ML estimates for known or invented materials

- Y2MoO6(010) contacted by Cr3C(010): ML-r2SCAN+rVV10 with HSE06 band edges (remark: this method failed a lab check) n-type SBH 0.34 eV
- Y2Ge2O7(001) contacted by Pt2Si(101): ML-r2SCAN+rVV10 with HSE06 band edges (remark: this method failed a lab check) n-type SBH 2.06 eV
- B6As(01-12) contacted by PtSn2(111): ML-r2SCAN+rVV10 with HSE06 band edges (remark: this method failed a lab check) n-type SBH 1.64 eV
- Cu2CdGeS4(010) contacted by CoAl(100): ML-r2SCAN+rVV10 with HSE06 band edges (remark: this method failed a lab check) n-type SBH 0.77 eV
- orthorhombic BaTiO3(100) contacted by BaPd(010): ML-r2SCAN+rVV10 with HSE06 band edges (remark: this method failed a lab check) n-type SBH 0.16 eV
- Cs2HgO2(001) contacted by WC(10-11): ML-r2SCAN+rVV10 with HSE06 band edges (remark: this method failed a lab check) n-type SBH 2.04 eV
- CaMnO3(010) contacted by ZrRh3(110): ML-r2SCAN+rVV10 with HSE06 band edges (remark: this method failed a lab check) n-type SBH -0.14 eV
- Cu3VSe4(100) contacted by Mo2GaC(0001): ML-r2SCAN+rVV10 with HSE06 band edges (remark: this method failed a lab check) n-type SBH 0.61 eV
- Fm-3m Ag(100) on Pnma YScO3(100): ML-r2SCAN+rVV10 with HSE06 band edges (remark: this method failed a lab check) n-type SBH 2.91 eV
- GaF3(0001) contacted by Hf3Ge2(100): ML-r2SCAN+rVV10 with HSE06 band edges (remark: this method failed a lab check) n-type SBH 0.79 eV
- PbS(111) contacted by Ag(110): ML-r2SCAN+rVV10 with HSE06 band edges (remark: this method failed a lab check) n-type SBH 0.01 eV
- ZnGa2Se4(100) contacted by TiC(100): ML-r2SCAN+rVV10 with HSE06 band edges (remark: this method failed a lab check) n-type SBH 0.59 eV
- Pm-3m Ti3InN(100) on F-43m GaP(110): ML-r2SCAN+rVV10 with HSE06 band edges (remark: this method failed a lab check) n-type SBH 1.25 eV
- I4/mcm TiSb2(101) on P63/mmc LaSeF(0001): ML-r2SCAN+rVV10 with HSE06 band edges (remark: this method failed a lab check) n-type SBH 0.22 eV
- RbDyS2(10-11) contacted by LaGa2(10-12): ML-r2SCAN+rVV10 with HSE06 band edges (remark: this method failed a lab check; 4f levels left out) n-type SBH 0.26 eV
- BaTiF6(11-20) contacted by Ti2N(111): ML-r2SCAN+rVV10 with HSE06 band edges (remark: this method failed a lab check) n-type SBH 0.45 eV